Crystal & Method & Remark & Tensile modulus [GPa] \\
\hline
a-Hf₂₈.₂B₄.₅Y₁.₇O₆₅.₆ & ML-r2SCAN+rVV10 & a learned potential made the glass & 140 \\
a-GeAsTe (atomic ratio Ge:As:Te = 27:33:40) & ML-r2SCAN+rVV10 & a learned potential made the glass & 25.3 \\
NiCuSi amorphous alloy (atomic ratio Ni:Cu:Si = 74:18:8) & ML-r²SCAN & a learned potential made the glass; the modulus is about 15% above a fully relaxed glass's & 118 \\
amorphous Al54Co46 oxide & ML-r2SCAN+rVV10 & a learned potential made the glass & 139 \\